Surrogate-model predictions

orthorhombic titanium monosilicide (001)/orthorhombic FeAl6(100) by ML-predicted r2SCAN+rVV10 -> work of separation (WoS) 2.43 J m⁻²
tetragonal MnIr(112)/rhombohedral Al6Ge5(10-11) by ML-predicted r2SCAN+rVV10 (remark: this method failed a lab check: work of separation) -> work of separation (WoS) 3.26 J m⁻²
bcc molybdenum(110)/orthorhombic indium vanadate (001) by ML-predicted r2SCAN+rVV10 (remark: this method failed a lab check: work of separation) -> work of separation (WoS) 2.61 J m⁻²
Al(111) on ZrSi(111) (FeB structure) by ML-predicted r2SCAN+rVV10 (remark: this method has passed no lab check, and failed one on pairs that react) -> interfacial cleavage energy 2.21 J m⁻²
tetragonal lead chlorofluoride (001)/cubic zinc ferrite (100) by ML-predicted r2SCAN+rVV10 -> work of separation (WoS) 1.06 J m⁻²
P-3m1 HfSe2(0001) on F-43m AlP(111)A by ML-predicted r2SCAN+rVV10 -> work of separation (WoS) 0.52 J m⁻²
α2-Ti3Al(10-10)/trigonal gallium phosphate (10-10) by ML-predicted r2SCAN+rVV10 (remark: this method failed a lab check: work of separation) -> work of separation (WoS) 2.27 J m⁻²
rhombohedral barium hexafluorogermanate (01-12)/trigonal MgBe2N2(10-11) by ML-predicted r2SCAN+rVV10 -> work of separation (WoS) 0.78 J m⁻²
tetragonal BaNb4O6(001)/hexagonal molybdenum ditelluride (0001) by ML-predicted r2SCAN+rVV10 (remark: this method failed a lab check: work of separation) -> work of separation (WoS) 0.68 J m⁻²
cubic TaIr3(100)/hexagonal SrPd5(10-10) by ML-predicted r2SCAN+rVV10 -> work of separation (WoS) 4.55 J m⁻²
hexagonal Zr5Al3C(10-10)/cubic germanium(100) by ML-predicted r2SCAN+rVV10 (remark: this method failed a lab check: work of separation) -> work of separation (WoS) 2.53 J m⁻²
rutile ruthenium dioxide (110)/tetragonal BaCu2O2(001) by ML-predicted r2SCAN+rVV10 (remark: this method failed a lab check: work of separation) -> work of separation (WoS) 1.41 J m⁻²
Cu3Au-type PaIr3(100)/trigonal Co2AlSi2(0001) by ML-predicted r2SCAN+rVV10 -> work of separation (WoS) 4.71 J m⁻²
Pm-3m AuZn(111) on Pnma SnS(100) by ML-predicted r2SCAN+rVV10 (remark: this method failed a lab check: work of separation) -> work of separation (WoS) 0.84 J m⁻²
tetragonal barium calcium tungstate (001)/tetragonal Sr2ZnN2(001) by ML-predicted r2SCAN+rVV10 -> work of separation (WoS) 1.1 J m⁻²
tetragonal Nb5Te4(110)/fcc platinum(100) by ML-predicted r2SCAN+rVV10 -> work of separation (WoS) 2.55 J m⁻²
P6222 TaGe2(0001) on Fm-3m SrF2(111) by ML-predicted r2SCAN+rVV10 (remark: this method failed a lab check: work of separation) -> work of separation (WoS) 0.81 J m⁻²
hexagonal Zr5Si3(10-10)/413 MAX phase AlTi4N3(0001) by ML-predicted r2SCAN+rVV10 -> work of separation (WoS) 4.48 J m⁻²
Pm-3m SrHg(100) on Fm-3m TiN(100) by ML-predicted r2SCAN+rVV10 -> work of separation (WoS) 1.04 J m⁻²
barium(110)/N-terminated ditantalum nitride (0001) stack by ML-predicted r2SCAN+rVV10 (remark: this method has passed no lab check, and failed one on pairs that react) -> interfacial cleavage energy 2.18 J m⁻²
Pnnm CaBr2(100) on R-3m RbTbS2(10-14) by ML-predicted r2SCAN+rVV10 -> work of separation (WoS) 0.3 J m⁻²
I-42d CaGeN2(001) on P-3m1 SrMg2As2(0001) by ML-predicted r2SCAN+rVV10 -> work of separation (WoS) 1.26 J m⁻²
β-Mo2N(001)/NaTl-type LiGa(110) by ML-predicted r2SCAN+rVV10 -> work of separation (WoS) 2.2 J m⁻²
titanium aluminide (101)/rock salt-type tantalum nitride (110) stack by ML-predicted r2SCAN+rVV10 (remark: this method has passed no lab check, and failed one on pairs that react) -> interfacial cleavage energy 3.81 J m⁻²